Estimates from a network trained on simulations for known or invented materials (not calculations).

Q: What does ML-r2SCAN give for Sc2PbSb2 (P4/mbm)?
A: The ratio of bulk to shear moduli (K/G) is 2.8.

Task: estimate the ML-r²SCAN+rVV10 result for LaSc10Te9P5 (R-3m).
Answer: ratio of bulk to shear moduli (K/G) 1.7

Q: What does ML-r2SCAN give for Sc5Y2 (I4/mmm)?
A: The ratio of bulk to shear moduli (K/G) is 1.6.

Q: What does ML-r2SCAN give for W2CrPt (Pmm2)?
A: The ratio of bulk to shear moduli (K/G) is 2.0.

Task: estimate the ML-r2SCAN result for Sr2BiInSe5 (P42/m).
Answer: ratio of bulk to shear moduli (K/G) 1.8

Q: What does ML-r²SCAN+rVV10 give for YAlS3 (R3m)?
A: The ratio of bulk to shear moduli (K/G) is 2.1.

Task: estimate the ML-r²SCAN+rVV10 result for Ni5SnS2 (P-3m1).
Answer: ratio of bulk to shear moduli (K/G) 2.3

Task: estimate the ML-r2SCAN result for Ca3Zn2Si2 (C2/m).
Answer: ratio of bulk to shear moduli (K/G) 1.6